According to an ML model of a learned potential, melt-quenched amorphous Si$_{0.62}$Y$_{0.24}$La$_{0.14}$O$_{1.385}$N$_{0.284}$ has a dens. of 3.8 g cm⁻³. At the ML model of a learned potential level, melt-quenched amorphous Ge$_{22}$Sb$_{26}$S$_{52}$ shows a dens. of 3.8 g cm⁻³.